{"formula": "β-Al0.75In0.25GaO3/β-Al1.5Ga0.5O3 on β-Al0.25Ga1.75O3(−201)", "xc": "an ML model of a dielectric-dependent hybrid+SOC", "remark": "this method failed a lab check", "valence band discontinuity ΔE_v (positive if higher in the first layer) [eV]": 0.45}
{"formula": "junction between sodium tantalate and NaTaxSb1−xO3 (x = 0.5), coherently strained to (001)-oriented Sr0.5Pb0.5Zr0.25Ge0.75O3", "xc": "an ML model of a dielectric-dependent hybrid+SOC", "remark": "this method failed a lab check", "valence band discontinuity ΔE_v (positive if higher in the first layer) [eV]": 0.32}
{"formula": "junction between LaScxIn1−xO3 (x = 0.5) and barium stannate, coherently strained to (001)-oriented Ca0.5Pb0.5HfO3", "xc": "an ML model of a dielectric-dependent hybrid+SOC", "remark": "this method failed a lab check", "valence band discontinuity ΔE_v (positive if higher in the first layer) [eV]": 0.65}
{"formula": "K0.5Ag0.5TaO3/BiAl0.25Sc0.75O3 on CaZr0.5Ge0.5O3(001)", "xc": "an ML model of a dielectric-dependent hybrid+SOC", "remark": "this method failed a lab check", "valence band discontinuity ΔE_v (positive if higher in the first layer) [eV]": -0.72}
{"formula": "junction between β-Al0.5In0.25Ga1.25O3 and β-AlxIn1−xGaO3 (x = 0.5), coherently strained to (−201)-oriented β-AlGaO3", "xc": "an ML model of a dielectric-dependent hybrid+SOC", "remark": "this method failed a lab check", "valence band discontinuity ΔE_v (positive if higher in the first layer) [eV]": -0.27}
{"formula": "junction between PbTixGe1−xO3 (x = 0.25) and KNbxSb1−xO3 (x = 0.25), coherently strained to (001)-oriented KTa0.5Nb0.5O3", "xc": "an ML model of a dielectric-dependent hybrid+SOC", "remark": "this method failed a lab check", "valence band discontinuity ΔE_v (positive if higher in the first layer) [eV]": 1.27}
{"formula": "junction between lead hafnate and SrHfxSn1−xO3 (x = 0.75), coherently strained to (001)-oriented SrTiO3", "xc": "an ML model of a dielectric-dependent hybrid+SOC", "remark": "this method failed a lab check", "valence band discontinuity ΔE_v (positive if higher in the first layer) [eV]": 1.41}
{"formula": "junction between strontium stannate and strontium hafnate, coherently strained to (001)-oriented KNbO3", "xc": "an ML model of a dielectric-dependent hybrid+SOC", "remark": "this method failed a lab check", "valence band discontinuity ΔE_v (positive if higher in the first layer) [eV]": -0.25}
{"formula": "junction between SrHfxTi1−xO3 (x = 0.25) and KTaxNb1−xO3 (x = 0.75), coherently strained to (001)-oriented BaTi0.25Ge0.75O3", "xc": "an ML model of a dielectric-dependent hybrid+SOC", "remark": "this method failed a lab check", "valence band discontinuity ΔE_v (positive if higher in the first layer) [eV]": 0.17}
{"formula": "junction between strontium hafnate and BiLuO3, coherently strained to (001)-oriented PbZr0.75Ti0.25O3", "xc": "an ML model of a dielectric-dependent hybrid+SOC", "remark": "this method failed a lab check", "valence band discontinuity ΔE_v (positive if higher in the first layer) [eV]": -1.41}
{"formula": "junction between β-(AlxGa1−x)2O3 (x = 0.125) and β-AlxIn1−xGaO3 (x = 0.5), coherently strained to (−201)-oriented β-Al0.25Ga1.75O3", "xc": "an ML model of a dielectric-dependent hybrid+SOC", "remark": "this method failed a lab check", "valence band discontinuity ΔE_v (positive if higher in the first layer) [eV]": -0.44}
{"formula": "junction between potassium niobate and CaHfxSn1−xO3 (x = 0.5), coherently strained to (001)-oriented BaTiO3", "xc": "an ML model of a dielectric-dependent hybrid+SOC", "remark": "this method failed a lab check", "valence band discontinuity ΔE_v (positive if higher in the first layer) [eV]": 0.71}
{"formula": "junction between KNbxSb1−xO3 (x = 0.75) and yttrium scandate, coherently strained to (001)-oriented K0.5Ag0.5Ta0.75Sb0.25O3", "xc": "an ML model of a dielectric-dependent hybrid+SOC", "remark": "this method failed a lab check", "valence band discontinuity ΔE_v (positive if higher in the first layer) [eV]": -0.13}
{"formula": "Sr0.5Ca0.5TiO3/Ba0.5Ca0.5TiO3 on BiScO3(001)", "xc": "an ML model of a dielectric-dependent hybrid+SOC", "remark": "this method failed a lab check", "valence band discontinuity ΔE_v (positive if higher in the first layer) [eV]": 0.04}
{"formula": "β-Lu1.5In0.5O3/β-Al0.5Ga1.5O3 on β-Ga2O3(010)", "xc": "an ML model of a dielectric-dependent hybrid+SOC", "remark": "this method failed a lab check", "valence band discontinuity ΔE_v (positive if higher in the first layer) [eV]": 0.52}
{"formula": "junction between AgTaxNb1−xO3 (x = 0.75) and sodium antimonate, coherently strained to (001)-oriented SrTiO3", "xc": "an ML model of a dielectric-dependent hybrid+SOC", "remark": "this method failed a lab check", "valence band discontinuity ΔE_v (positive if higher in the first layer) [eV]": 1.47}
{"formula": "junction between Sr0.5Pb0.5Ti0.75Ge0.25O3 and silver niobate, coherently strained to (001)-oriented NdGaO3", "xc": "an ML model of a dielectric-dependent hybrid+SOC", "remark": "this method failed a lab check", "valence band discontinuity ΔE_v (positive if higher in the first layer) [eV]": 0.18}
{"formula": "junction between potassium tantalate and Ca0.5Pb0.5Hf0.5Ge0.5O3, coherently strained to (001)-oriented SrTiO3", "xc": "an ML model of a dielectric-dependent hybrid+SOC", "remark": "this method failed a lab check", "valence band discontinuity ΔE_v (positive if higher in the first layer) [eV]": -1.31}
{"formula": "junction between β-AlGaO3 and β-(AlxGa1−x)2O3 (x = 0.75), coherently strained to (001)-oriented β-Ga2O3", "xc": "an ML model of a dielectric-dependent hybrid+SOC", "remark": "this method failed a lab check", "valence band discontinuity ΔE_v (positive if higher in the first layer) [eV]": 0.17}
{"formula": "junction between yttrium scandate and BaxPb1−xTiO3 (x = 0.5), coherently strained to (001)-oriented GdScO3", "xc": "an ML model of a dielectric-dependent hybrid+SOC", "remark": "this method failed a lab check", "valence band discontinuity ΔE_v (positive if higher in the first layer) [eV]": -0.83}
{"formula": "NaTaO3/BiAlO3 on LaAlO3(001)", "xc": "an ML model of a dielectric-dependent hybrid+SOC", "remark": "this method failed a lab check", "valence band discontinuity ΔE_v (positive if higher in the first layer) [eV]": -1.16}
{"formula": "junction between LaScxIn1−xO3 (x = 0.5) and BaxSr1−xHfO3 (x = 0.5), coherently strained to (001)-oriented La0.5Bi0.5Al0.5Sc0.5O3", "xc": "an ML model of a dielectric-dependent hybrid+SOC", "remark": "this method failed a lab check", "valence band discontinuity ΔE_v (positive if higher in the first layer) [eV]": 0.51}
{"formula": "junction between Ba0.5Pb0.5Hf0.25Sn0.75O3 and sodium tantalate, coherently strained to (001)-oriented KNbO3", "xc": "an ML model of a dielectric-dependent hybrid+SOC", "remark": "this method failed a lab check", "valence band discontinuity ΔE_v (positive if higher in the first layer) [eV]": 0.38}
{"formula": "junction between La0.5Y0.5Al0.25Sc0.75O3 and lead metastannate, coherently strained to (001)-oriented SrTiO3", "xc": "an ML model of a dielectric-dependent hybrid+SOC", "remark": "this method failed a lab check", "valence band discontinuity ΔE_v (positive if higher in the first layer) [eV]": -0.57}
{"formula": "junction between strontium hafnate and potassium niobate, coherently strained to (001)-oriented BiScO3", "xc": "an ML model of a dielectric-dependent hybrid+SOC", "remark": "this method failed a lab check", "valence band discontinuity ΔE_v (positive if higher in the first layer) [eV]": -0.55}
{"formula": "junction between BaHfxTi1−xO3 (x = 0.25) and sodium antimonate, coherently strained to (001)-oriented LaScO3", "xc": "an ML model of a dielectric-dependent hybrid+SOC", "remark": "this method failed a lab check", "valence band discontinuity ΔE_v (positive if higher in the first layer) [eV]": 0.49}
{"formula": "junction between LaAlxSc1−xO3 (x = 0.75) and SrSnxTi1−xO3 (x = 0.75), coherently strained to (001)-oriented NaNbO3", "xc": "an ML model of a dielectric-dependent hybrid+SOC", "remark": "this method failed a lab check", "valence band discontinuity ΔE_v (positive if higher in the first layer) [eV]": 0.44}
{"formula": "KTa0.75Sb0.25O3/YInO3 on KNbO3(001)", "xc": "an ML model of a dielectric-dependent hybrid+SOC", "remark": "this method failed a lab check", "valence band discontinuity ΔE_v (positive if higher in the first layer) [eV]": -0.42}
{"formula": "junction between β-(InxGa1−x)2O3 (x = 0.125) and β-(AlxGa1−x)2O3 (x = 0.375), coherently strained to (010)-oriented β-Al0.25Sc0.25Ga1.5O3", "xc": "an ML model of a dielectric-dependent hybrid+SOC", "remark": "this method failed a lab check", "valence band discontinuity ΔE_v (positive if higher in the first layer) [eV]": -0.05}
{"formula": "junction between SrZrxSn1−xO3 (x = 0.75) and strontium zirconate, coherently strained to (001)-oriented BaSnO3", "xc": "an ML model of a dielectric-dependent hybrid+SOC", "remark": "this method failed a lab check", "valence band discontinuity ΔE_v (positive if higher in the first layer) [eV]": -0.03}
{"formula": "junction between PbTixGe1−xO3 (x = 0.25) and BaHfxTi1−xO3 (x = 0.25), coherently strained to (001)-oriented AgTaO3", "xc": "an ML model of a dielectric-dependent hybrid+SOC", "remark": "this method failed a lab check", "valence band discontinuity ΔE_v (positive if higher in the first layer) [eV]": 0.92}
{"formula": "junction between β-Ga2O3 and β-Al1.25In0.5Ga0.25O3, coherently strained to (001)-oriented β-AlGaO3", "xc": "an ML model of a dielectric-dependent hybrid+SOC", "remark": "this method failed a lab check", "valence band discontinuity ΔE_v (positive if higher in the first layer) [eV]": 0.00}